# A fitted model's guesses for known or invented materials

With ML-r2SCAN+U and HSE06, we obtain for CoOF (space group C2/m) a total (electronic + ionic) dielectric constant of 7.4.
Calculations on Sr₂MgTeO₆ (space group #225) with ML-r²SCAN yield a total (electronic + ionic) dielectric constant of 15.6.